| formula | space group | method | estimated energy band gap [eV] |
|---|---|---|---|
| triclinic Rb2YMgCl6 | P1 | ML-r²SCAN+rVV10 | 0.58 |
| monoclinic RbCoC4O4 | C2/c | ML-DFT-r2SCAN | 4.14 |